Estimates for ideal, clean interfaces

- monoclinic Cu2SiS3 (010) covered by rhombohedral trinickel diselenide (01-12): estimated r²SCAN+rVV10 (remark: this method failed a lab check: work of separation) separation work 0.3 J/m2
- orthorhombic La3TaO7 (100) covered by hexagonal holmium (10-10): estimated r²SCAN+rVV10 (remark: this method failed a lab check: work of separation) separation work 1.9 J/m2